formula	symmetry	theory	estimated band gap [eV]
BaPtO3	P4mm, tetragonal	ML-HSE	1.14